Crystal; Method; Remark; ΦBn [eV]
Fm-3m Pd(111) on P42/m La2Pd2O5(110); ML-r2SCAN+rVV10 with HSE06 band edges; this method failed a lab check; 1.29
Pt (001)–LiYF4 (112) (scheelite type) interface; ML-r2SCAN+rVV10 with HSE06 band edges; -; 5.13